Estimates for ideal, clean interfaces

Ca(001) on Mo2N(100) (anti-anatase structure) | ML-r2SCAN+rVV10 (remark: this method has passed no lab check, and failed one on pairs that react) | work of separation 1.9 J m-2
Al$_5$C$_3$N(0001)/LaOF(001) interface | ML-r2SCAN+rVV10 | work of separation 1.2 J m-2
ZrN(100)/MoSi$_2$(101) interface | ML-r2SCAN+rVV10 | work of separation 2.4 J m-2
Rb₂PtCl₆(111) grown on Pb₃O₄(110) | ML-r2SCAN+rVV10 | work of separation 0.3 J m-2
ScAl$_3$(110)/Cu$_2$O(110) interface | ML-r2SCAN+rVV10 (remark: this method failed a lab check: work of separation) | work of separation 2.9 J m-2
TiPtSn(100)/ZrS$_2$(0001) interface | ML-r2SCAN+rVV10 | work of separation 0.9 J m-2
Cu(111)/Ge(111) interface | ML-r2SCAN+rVV10 (remark: this method failed a lab check: work of separation) | work of separation 2.5 J m-2
HfRu(110)/Ca$_3$WO$_6$(10$\bar{1}$) interface | ML-r2SCAN+rVV10 (remark: this method failed a lab check: work of separation) | work of separation 2.6 J m-2